Estimates for ideal, clean interfaces

formula & theory & remark & result \\
\hline
cubic V$_{3}$Sn(100)/trigonal Co$_{2}$AlSi$_{2}$(0001) interface & ML-predicted r2SCAN+rVV10 & - & work of interfacial separation 3.6 J/m2 \\
cubic NaBr(100)/orthorhombic KNbO$_{3}$(100) interface & ML-predicted r2SCAN+rVV10 & - & work of interfacial separation 0.3 J/m2 \\
hexagonal NbSi$_{2}$(0001)/cubic MgCu$_{2}$(111) interface & ML-predicted r2SCAN+rVV10 & - & work of interfacial separation 4.2 J/m2 \\
trigonal HfTe$_{2}$(0001)/tetragonal LuPO$_{4}$(100) interface & ML-predicted r2SCAN+rVV10 & this method failed a lab check: work of separation & work of interfacial separation 0.3 J/m2 \\
Ga(010)/TiC(110) (rock salt type) & ML-predicted r2SCAN+rVV10 & this method has passed no lab check, and failed one on pairs that react & work of separation (WoS) 3.3 J/m2 \\
R-3m Bi2Te2Se(0001) on R-3m AgScO2(0001) & ML-predicted r2SCAN+rVV10 & - & work of interfacial separation 1 J/m2 \\
F-43m BeS(110) on P-43m Cu3TaTe4(110) & ML-predicted r2SCAN+rVV10 & - & work of interfacial separation 0.5 J/m2 \\
hexagonal Ru(0001)/trigonal Ta$_{2}$N(11$\bar{2}$$\bar{1}$) interface & ML-predicted r2SCAN+rVV10 & - & work of interfacial separation 5 J/m2 \\
cubic Mo$_{3}$Ga(111)/monoclinic Pt$_{6}$Si$_{5}$(001) interface & ML-predicted r2SCAN+rVV10 & - & work of interfacial separation 4.4 J/m2 \\
orthorhombic Pd$_{7}$Se$_{4}$(010)/tetragonal InGaAs$_{2}$(100) [zincblende (110)] interface & ML-predicted r2SCAN+rVV10 & this method failed a lab check: work of separation & work of interfacial separation 1.5 J/m2 \\
tetragonal TiGa$_{3}$(112)/cubic NbRh$_{3}$(110) interface & ML-predicted r2SCAN+rVV10 & - & work of interfacial separation 4.1 J/m2 \\
cubic HfRu(100)/cubic ScNi$_{2}$(111) interface & ML-predicted r2SCAN+rVV10 & - & work of interfacial separation 4.6 J/m2 \\
tetragonal Cr$_{5}$B$_{3}$(101)/cubic CuAu$_{3}$(110) interface & ML-predicted r2SCAN+rVV10 & - & work of interfacial separation 3.5 J/m2 \\
hexagonal Tc(0001)/rhombohedral KHoS$_{2}$(0001) interface & ML-predicted r2SCAN+rVV10 & this method failed a lab check: work of separation & work of interfacial separation 0.4 J/m2 \\
hexagonal Ti$_{5}$Si$_{3}$(0001)/cubic ZrW$_{2}$(100) interface & ML-predicted r2SCAN+rVV10 & - & work of interfacial separation 4.7 J/m2 \\
cubic PrPt$_{2}$(111)/rhombohedral In$_{6}$WO$_{12}$(0001) interface & ML-predicted r2SCAN+rVV10 & this method failed a lab check: work of separation & work of interfacial separation 2.5 J/m2 \\
cubic LaSn$_{3}$(100)/hexagonal CdSe(10$\bar{1}$0) interface & ML-predicted r2SCAN+rVV10 & this method failed a lab check: work of separation & work of interfacial separation 1 J/m2 \\
cubic TbZn(111)/cubic LuMg(100) interface & ML-predicted r2SCAN+rVV10 & - & work of interfacial separation 2.3 J/m2 \\
Ba(110)/AlN(10$\bar{1}$0) (wurtzite type) & ML-predicted r2SCAN+rVV10 & this method failed its lab check & work of separation (WoS) 1.6 J/m2 \\
P-6m2 MoP(10-11) on P63/mmc ZrNi3(10-10) & ML-predicted r2SCAN+rVV10 & - & work of interfacial separation 4.4 J/m2 \\
Mo(110)/ZrC(001) (rock salt type) & ML-predicted r2SCAN+rVV10 & this method has passed no lab check, and failed one on pairs that react & work of separation (WoS) 3.5 J/m2 \\
6H SiC(10$\bar{1}$0)/trigonal HfS$_{2}$(0001) interface & ML-predicted r2SCAN+rVV10 & - & work of interfacial separation 0.6 J/m2 \\
Mo(110)/VSi$_{2}$(0001) (C40 type) & ML-predicted r2SCAN+rVV10 & this method has passed no lab check, and failed one on pairs that react & work of separation (WoS) 5 J/m2 \\
hexagonal CoSn(10$\bar{1}$0)/orthorhombic Ni$_{3}$B(010) interface & ML-predicted r2SCAN+rVV10 & - & work of interfacial separation 4.4 J/m2 \\
tetragonal BaSrTi$_{2}$O$_{6}$(110) [perovskite (100)]/tetragonal NdOBr(001) interface & ML-predicted r2SCAN+rVV10 & - & work of interfacial separation 0.5 J/m2 \\
tetragonal NbPd$_{3}$(101)/orthorhombic Cu$_{2}$GeTe$_{3}$(010) interface & ML-predicted r2SCAN+rVV10 & - & work of interfacial separation 2.6 J/m2 \\
orthorhombic CrB(111)/hexagonal TaB$_{2}$(0001) interface & ML-predicted r2SCAN+rVV10 & - & work of interfacial separation 5.3 J/m2 \\
trigonal Ag$_{2}$F(10$\bar{1}$0)/cubic Ge(111) interface & ML-predicted r2SCAN+rVV10 & this method failed a lab check: work of separation & work of interfacial separation 1.6 J/m2 \\
tetragonal InGaSb$_{2}$(112) [zincblende (110)]/monoclinic Cu$_{2}$GeS$_{3}$(010) interface & ML-predicted r2SCAN+rVV10 & - & work of interfacial separation 0.6 J/m2 \\
orthorhombic Pd$_{7}$Se$_{4}$(010)/cubic Pd(100) interface & ML-predicted r2SCAN+rVV10 & - & work of interfacial separation 2.6 J/m2 \\
tetragonal CrO$_{2}$(110)/tetragonal V$_{3}$B$_{2}$(100) interface & ML-predicted r2SCAN+rVV10 & - & work of interfacial separation 4.1 J/m2 \\
orthorhombic ZrSi(001)/tetragonal Ta$_{5}$Si$_{3}$(101) interface & ML-predicted r2SCAN+rVV10 & - & work of interfacial separation 4.5 J/m2 \\